{"compound": "SnFeCuLiS4", "space_group": "I-4", "method": "ML-HSE06", "predicted bandgap [eV]": 1.9}
{"compound": "CuCa2Si2O7", "space_group": "P-42_1m", "method": "ML-HSE06", "predicted bandgap [eV]": 3.8}
{"compound": "Ir2BrCl5", "space_group": "Cm", "method": "ML-G0W0 with spin-orbit coupling", "predicted bandgap [eV]": 2.9}
{"compound": "Rb2NaScCl6", "space_group": "P-3m1", "method": "ML-HSE06", "predicted bandgap [eV]": 5.5}
{"compound": "In2BaP2", "space_group": "P2_1/m", "method": "ML-HSE06", "predicted bandgap [eV]": 1.0}
{"compound": "Ac3O4F", "space_group": "Cmcm", "method": "ML-HSE06", "predicted bandgap [eV]": 4.4}
{"compound": "Cs5LiTeO2", "space_group": "P4/mmm", "method": "ML-HSE06", "predicted bandgap [eV]": 2.1}
{"compound": "Sn2KFrSeS4", "space_group": "C2/m", "method": "ML-HSE06", "predicted bandgap [eV]": 2.6}
{"compound": "PdPb7Li8Tl8F48", "space_group": "P312", "method": "ML-PBE0", "predicted bandgap [eV]": 4.1}
{"compound": "Nd3YTi4O14", "space_group": "R-3m", "method": "ML-HSE06", "remark": "4f levels left out", "predicted bandgap [eV]": 4.6}
{"compound": "silver hexafluoroantimonate", "space_group": "I4/m", "method": "ML-HSE06", "predicted bandgap [eV]": 3.6}
{"compound": "GdSe2H", "space_group": "R-3m", "method": "ML-HSE06", "predicted bandgap [eV]": 2.8}
{"compound": "BeCaF4", "space_group": "P321", "method": "ML-HSE06", "predicted bandgap [eV]": 10.1}
{"compound": "Mo2CoCeHSe5", "space_group": "Cmcm", "method": "ML-HSE06", "predicted bandgap [eV]": 1.0}
{"compound": "NpMn2S6", "space_group": "C2/m", "method": "ML-HSE06", "predicted bandgap [eV]": 0.1}
{"compound": "Zn4S3Se", "space_group": "P-43m", "method": "an ML model of an optimally tuned hybrid with spin-orbit coupling", "predicted bandgap [eV]": 3.6}
{"compound": "Mg2Si2Sb3P", "space_group": "P2_1/c", "method": "ML-HSE06", "predicted bandgap [eV]": 1.2}
{"compound": "C10H8ClNO", "space_group": "P-1", "method": "ML-HSE06", "predicted bandgap [eV]": 3.7}
{"compound": "Y6Ge2Te3S", "space_group": "C2/m", "method": "ML-HSE06", "predicted bandgap [eV]": 0.0}
{"compound": "Pu2Rb2NCl12O", "space_group": "C2", "method": "ML-HSE06", "predicted bandgap [eV]": 1.9}
{"compound": "AlMgCuTe3", "space_group": "P222_1", "method": "ML-HSE06", "predicted bandgap [eV]": 2.2}
{"compound": "ScInH6O6", "space_group": "Pc", "method": "ML-HSE06", "predicted bandgap [eV]": 5.5}
{"compound": "Ti2ScO5", "space_group": "Cc", "method": "ML-HSE06", "predicted bandgap [eV]": 1.5}
{"compound": "Al2Ag2TeS3", "space_group": "P3m1", "method": "an ML model of an optimally tuned hybrid with spin-orbit coupling", "predicted bandgap [eV]": 1.5}